Surrogate-model predictions

With estimated HSE06, we obtain for K(i) [+1] in SnO2 [P42/mnm] (rutile) a migration enthalpy of 0.41 eV.

With ML-predicted HSE06, we obtain for the Zr_Cd–V_Cd complex, q = 0 in CdTe [F-43m] (zinc-blende) a migration enthalpy of 1.34 eV.